Approximate values: calculated results with some random noise added.

We consider interstitial Mn (Mn<sub>i</sub>) diffusion in β-gallium(III) oxide (C2/m, no. 12, charge state +2, unpaired electrons: 5), for which the approximate r2SCAN upper bound on the migration barrier in the (2 0 -1) plane is 1.73 eV.
Property: energy barrier for migration within the (0 0 1) plane; system: interstitial Ti (Ti<sub>i</sub>) diffusion in hexagonal lanthana (P-3m1, no. 164, charge state +2, unpaired electrons: 2) (remark: The lowest form's or the saddle's largest moves, in the smaller cell and then in HSE06, add up to over 0.8 Å, so HSE06's value is less sure); approximate r2SCAN value: about 1.35 eV.
Question: For Sb for Si in the film (site 5, with 7 Ti and 1 Si as neighbours) at a contact of amorphous Ti0.50Si0.50 on Si, sample 9, what is the dopant segregation energy referenced to the bulk in approximate r2SCAN (VASP, relaxed)? Answer: about -0.5 eV.
When a C substitutional on Al paired with a C substitutional on Al in α-aluminum oxide (R-3c, no. 167) (remark: C_Al–C_Al(-6) may not be converged) is treated with approximate HSE06, the metastable trap level E<sub>t</sub> − E<sub>v</sub> (5-/6-) is 6.0 eV.
With the approximate r2SCAN functional, the highest TS energy among impurity hops for vacancy-mediated vanadium diffusion on the Ti sublattice in rock-salt titanium mononitride (Fm-3m, no. 225) works out to about 3.57 eV.
Result for vacancy-mediated Mo diffusion on the Ru sublattice in hcp ruthenium metal (P6<sub>3</sub>/mmc, no. 194), approximate r2SCAN level, solute–vacancy binding energy E<sub>b</sub> (E<sub>b</sub> > 0 for attraction): about 0.0 eV.
[approximate r2SCAN] The energy of vacancy formation for vacancy-mediated In diffusion on the Mo sublattice in bcc molybdenum (Im-3m, no. 229) is about 3.1 eV.
Question: For ScAl<sub>3</sub>(111) [Pm-3m] on a Sm(0001) [P6<sub>3</sub>/mmc] substrate, what is the work of separation (WoS) in approximate r2SCAN+rVV10? Answer: 2.3 J/m².
The pairing energy (neutral defects, energy cost of separating the pair) that approximate HSE06 assigns to a P substitutional on Si paired with a P substitutional on Si in zircon-type hafnium orthosilicate is about 2.79 eV.
Note on B substituting for Al or Ga at the AlN/GaN(0001) interface (sheet concentration of 0.71×10¹⁴ atoms/cm²): segregation energy from bulk AlN with approximate r2SCAN is -0.6 eV.
Here the metastable trap depth E<sub>c</sub> − E<sub>t</sub> (-/2-) for a N substitutional on O paired with a Sc-site vacancy in C-type scandia is given by approximate HSE06 as about 2.50 eV.
For reference, the approximate r2SCAN lowest total energy found for defects 4.13 Å apart minus that of the nearest pair in the 0 charge state for C on O's site next to a vacancy of O in bixbyite In2O3 (Ia-3) is about 1.1 eV.
The entry for Mg substituting for Al, Ga or In at the In<sub>0.5</sub>Al<sub>0.5</sub>P/In<sub>0.5</sub>Ga<sub>0.5</sub>P(001) interface (sheet concentration of 0.78×10¹⁴ atoms/cm²) records the approximate r2SCAN segregation energy from bulk In<sub>0.5</sub>Ga<sub>0.5</sub>P as 0.04 eV.
